A fitted model's guesses (not calculations)

[ML-r2SCAN+U and HSE06] WFeMn2O6 in P1, triclinic: static dielectric constant ε_0 = 23
[ML-r2SCAN and r2SCAN+rVV10] SnP2S6 in R3, rhombohedral: static dielectric constant ε_0 = 10
[ML-r2SCAN and r2SCAN+rVV10] MgInCl3 in P63/mmc, hexagonal: static dielectric constant ε_0 = 22
[ML-r2SCAN] Y15GdO24 in C2, monoclinic: static dielectric constant ε_0 = 13
[ML-r2SCAN] TaMgTl3K8O3F12 in I4mm, tetragonal: static dielectric constant ε_0 = 13
[ML-r2SCAN] LuLiSe2 in R3m, rhombohedral: static dielectric constant ε_0 = 16
[ML-r2SCAN+U and HSE06] VCa2O3 in P-3m1, trigonal: static dielectric constant ε_0 = 10
[ML-r2SCAN] Zn11La3CaP11 in P21/m, monoclinic: static dielectric constant ε_0 = 26
[ML-r2SCAN and HSE06] LiB2S3 in Cmcm, orthorhombic: static dielectric constant ε_0 = 6.1
[ML-r2SCAN and r2SCAN+rVV10] C2H6N4O4PRb in Fdd2: static dielectric constant ε_0 = 5.0
[ML-r2SCAN and r2SCAN+rVV10] NiTlF6 in R-3, rhombohedral: static dielectric constant ε_0 = 7
[ML-r2SCAN and r2SCAN+rVV10] Cd3BeSe4 in Pmn21, orthorhombic: static dielectric constant ε_0 = 10